Approximate values from a learned model for possibly hypothetical materials

| Compound | Space group | Theory | Birefringence in the long-wavelength limit |
|---|---|---|---|
| Cs₂Li₂Sn₃IBr₉ | P-1 | ML-r²SCAN shifted to the HSE06 gap with spin–orbit coupling | 0.16 |
| Gd2CoTlO6 | Cc | ML-r²SCAN+U shifted to the HSE06 gap | 0.11 |